Neither calculated nor measured, every value below is a machine-learned model's estimate of what the named method would find. Some random noise has been added.

Checked the ML-DFT-r2SCAN relaxed film-substrate work of separation for tugarinovite-structured MoO2(-101) covered first with a sheet density of 4.6e14 zirconium atoms per cm² and then with Sn(100) (remark: not checked against measurements) and got about 0.84 J m-2.
If you need the separation energy per unit area (after relaxation, impurity kept on the side that minimizes the energy) for fluorite-structured CaF2(111) covered first with 9.4 atoms of nitrogen per square nanometre and then with Nb(110) (remark: not checked against measurements), ML-DFT-r2SCAN gives 0.62 J m-2.
For B on Si's site next to Sb on C's site in 4H-SiC (P63mc), the E$_{bind}$ for neutral pair from neutral constituents (positive if bound) at the ML-DFT-HSE06 level of theory is 4.49 eV.
The ML-DFT-HSE06 value of the stepwise interstitial binding energy for the complex formed when an extra zinc atom between lattice sites joins the N4V cluster in Si (remark: all defects neutral) is about 1.8 eV.
For CuAu(101) on FeB-structured TiSi(210) with 0.59 ML of oxygen where the two meet (remark: this method has passed no lab check, and failed one on pairs that react), the ML-r2SCAN+rVV10 relaxed separation work is about 0.7 J m-2.
If ML-DFT-HSE06 is used for Bi_O–F_O in alpha-quartz O₂Si, the resulting binding energy (positive if they attract) (between neutral defects) is 3.55 eV.
The ML-DFT-r2SCAN number for the interface segregation energy (lowest-energy interface site minus semiconductor bulk site) of an interstitial tantalum atom at the interface of Ti3Pt5 on Si(111) (remark: an idealized interface) is -2.4 eV.
Going by ML-DFT-HSE06, the association energy (neutral defects, positive = bound) for Bi on Al's site next to Bi on Al's site in 2H-AlN should be 0.8 eV.
